{"formula": "CuMnP2Se6", "sg": "C2", "xc": "ML-HSE", "predicted Eg [eV]": 0.00}
{"formula": "interface between Fe and AlGaN2(000-1)", "xc": "ML-r²SCAN", "interfacial energy per unit area (γ_int) [J/m²]": 3.96}
{"formula": "rhombohedral Mg10Sn6Sb4Pt5", "sg": "R3m, no. 160", "xc": "ML-HSE", "predicted Eg [eV]": 0.00}
{"formula": "tetragonal BiVAs2S4O4", "sg": "I4/m, no. 87", "xc": "ML-r2SCAN+U", "remark": "without LO-TO splitting", "highest phonon wavenumber at q = 0 (without LO–TO splitting) [cm⁻¹]": 737}
{"formula": "cubic GaRu", "sg": "Pm-3m, no. 221", "xc": "ML-r²SCAN", "bulk elastic modulus [GPa]": 227}
{"formula": "4H-SiC covered by Sn2Tm2O7", "xc": "ML-r2SCAN with hybrid band edges", "remark": "a learned potential made the glass; this method failed a lab check; 4f levels left out", "electron injection barrier [eV]": -1.13}
{"formula": "monoclinic Al2Si2O7", "sg": "P21/c, no. 14", "case": "vacancy-mediated aluminum self-diffusion, ion charge: 2, path: the easiest", "xc": "ML-HSE06 on a learned potential's paths", "diffusion barrier [eV]": 1.49}
{"formula": "monoclinic Ba2VO7N", "sg": "Cm, no. 8", "xc": "ML-r²SCAN", "ΔEf [eV atom⁻¹]": -2.28}
{"formula": "tetragonal ZnNiBa2", "sg": "I422, no. 97", "xc": "ML-r2SCAN+rVV10", "bulk elastic modulus [GPa]": 20.0}
{"formula": "trigonal TaSc2Ba4S9", "sg": "P321, no. 150", "xc": "ML-r²SCAN", "hole effective mass mp* [m_e]": 3.9}
{"formula": "Si–Te–Se glass (14 at.% Si, 78 at.% Te and 8 at.% Se)", "xc": "ML-r2SCAN+rVV10", "remark": "a learned potential made the glass", "ρ [g cm⁻³]": 5.08}
{"formula": "monoclinic GeTeBr2", "sg": "P21/m, no. 11", "xc": "ML-r2SCAN+rVV10", "predicted Eg [eV]": 1.17}
{"formula": "triclinic AlY4Po3B3S9", "sg": "P-1, no. 2", "xc": "ML-HSE", "ε∞": 6.32}
{"formula": "monoclinic Ni4Ge3Si", "sg": "P21/m, no. 11", "xc": "ML-r²SCAN", "αV/3 at 300 K [×10⁻⁶ K⁻¹]": 11.4}
{"formula": "amorphous Si72S22Ge6", "xc": "ML-HSE", "remark": "a learned potential made the glass", "predicted band gap excluding tail states [eV]": 2.04}
{"formula": "cubic Pt3As", "sg": "I-43d, no. 220", "case": "(100) slab", "xc": "ML-r²SCAN", "workfunction [eV]": 5.14}
{"formula": "cubic molybdenum", "sg": "Im-3m, no. 229", "case": "isolated Ag solute atom", "xc": "ML-r²SCAN", "solution energy relative to the elemental solute [eV]": 1.98}
{"formula": "monoclinic Cr22Cd7S40", "sg": "C2, no. 5", "case": "substitutional fluorine on the sulfur site", "xc": "an ML model of the study of a defect (r2SCAN+rVV10, against HSE06's band edges)", "remark": "further charges may be stable", "formation energy of the defect with the Fermi level at mid-gap, under growth conditions that favour it [eV]": 0.59}
{"formula": "single-layer SnS/CoSi2(111) interface", "xc": "ML-r2SCAN+rVV10", "Wad (unrelaxed) [J/m²]": 0.79}
{"formula": "monolayer ZrSe3 on CoSi2(110)", "xc": "ML-r2SCAN+rVV10 with HSE06 band edges", "remark": "this method failed a lab check", "n-type Schottky barrier [eV]": 0.31}
{"formula": "CaSc2O4", "sg": "Fd-3m", "xc": "ML-r²SCAN", "hole effective mass mp* [m_e]": 2.12}
{"formula": "In0.625Ga0.375As0.9375P0.0625/InSb0.25As0.75 interface, coherently strained to (001)-oriented InP", "xc": "ML-HSE06+SOC", "remark": "this method failed a lab check", "band offset CBM(InAs0.75Sb0.25) − CBM(In0.625Ga0.375As0.9375P0.0625) [eV]": -0.05}
{"formula": "tetragonal SnGeO4", "sg": "I41md, no. 109", "case": "neutral tin vacancy defect, Sn-rich regime", "xc": "ML-r²SCAN", "energy of formation [eV]": 11.38}
{"formula": "rhombohedral Sc3CuSnSbS8", "sg": "R3m, no. 160", "xc": "ML-HSE", "predicted Eg [eV]": 0.00}